Machine-learned estimates follow: all values approximate what the named method would give, and none is a calculation or measurement. Some random noise has been added.

Evaluating the neutral binding energy (referenced to the two isolated neutral defects, positive if pairing is favoured) for an interstitial Na atom paired with a single Zn interstitial at nearest-neighbour distance in Si with surrogate HSE06 gives 0.88 eV.
Here the impurity-modified work of separation for the interface between CuAu(101) and rock salt-type TaC(001) containing 10.1 atoms/nm² of H (remark: this method has passed no lab check, and failed one on pairs that react) is given by surrogate r2SCAN+rVV10 as 1.1 J/m2.
The work of separation (relaxed separated slabs minus the joined interface, per unit area, with the impurity on its preferred side) that surrogate r2SCAN+rVV10 assigns to Cu(001) bonded to Pd2Si(11-21) (Fe2P structure) with a sheet density of 2.8e14 N atoms per cm² in between (remark: this method has passed no lab check, and failed one on pairs that react) is 2.4 J/m2.
System: the S_i defect and substitutional Te on the As site on neighbouring sites in zinc-blende AlAs; functional: surrogate HSE06; pairing energy (isolated neutral defects minus neutral pair, positive if bound): about 1.4 eV.
Going by surrogate r2SCAN, the interface segregation energy (referenced to the dopant inside the semiconductor, negative if the best interface site attracts it) for interstitial S located at the Si(110)/Ti (hcp) boundary (remark: an idealized interface) should be -3.7 eV.
With surrogate r2SCAN+rVV10, the relaxed work of adhesion for the Nb(110)/Si-ended La2SiO5(010) (X1 oxyorthosilicate structure) junction incorporating 1.3e15 P atoms per square centimetre (remark: this method failed a lab check: a work of adhesion's change between two substrates) is about 0.53 J/m2.
